Neural-network predictions for real and hypothetical materials (not simulated directly):

[ML-r²SCAN+U] Sr2BiRhO6 (No. 144): widest phonon gap = 50 cm-1
[ML-DFT (r2SCAN)] RbMn6O12 (No. 2): widest phonon gap = 8 cm-1